# Machine-learning estimates for real and hypothetical materials (not calculations)

Calculations on Nᵢ in Ga₇AsN₈ [Cmc2₁] with ML-r2SCAN with HSE06 band edges (remark: further charges may be stable) yield a charge-state transition level (1+/0) referenced to the VBM of 1.0 eV.

With ML-DFT-HSE06, we obtain for Br_S in Hf₂N₂S [Immm] (remark: further charges may be stable) a charge-state transition level (1+/0) referenced to the VBM of 2.9 eV.

Calculations on O_P in MgP₂N₄ [I4̄2d] with ML-DFT-HSE06 (remark: further charges may be stable) yield a charge-state transition level (1+/0) referenced to the VBM of 1.9 eV.

Calculations on v_P in Bi₄P₂O₁₁ [P1̄] with ML-r2SCAN with HSE06 band edges (remark: further charges may be stable) yield a charge-state transition level (1+/0) referenced to the VBM of 1.1 eV.